## FeAl₂Si [P4₂/mnm, No. 136]
ML-r2SCAN results
largest atomic magnetic moment: 0.61 μB